Rough figures, taken from calculations and perturbed at random.

In the approximate DFT-HSE06 description of interstitial B diffusion in cubic AlAs (F-43m, zinc-blende, charge state -1), the E_mig for 3D diffusion is about 0.22 eV.
The table lists the approximate DFT-r2SCAN migration barrier E_m in the [1 0 0] direction for interstitial Au diffusion in monoclinic HfO4Zr (Pc, ordered ferroelectric, charge state +3) (remark: r2SCAN's barrier changed by +0.33 eV from the smaller supercell to the larger, so it may not be converged in the cell's size) as 2.47 eV.
When the interface of In0.25Ga0.75N on GaN(0001) is treated with approximate DFT-r2SCAN, the conduction band offset (In0.25Ga0.75N relative to GaN) is about -0.56 eV.
Q: What is the approximate DFT-HSE06 (4+/5+) level relative to the valence band maximum for the complex formed by a Nb-for-Hf substitution and a C-for-O substitution (Nb_Hf–C_O) in monoclinic HfO2 (P2_1/c) (remark: C_O–Nb_Hf(+5) may not be converged)? A: 1.9 eV.
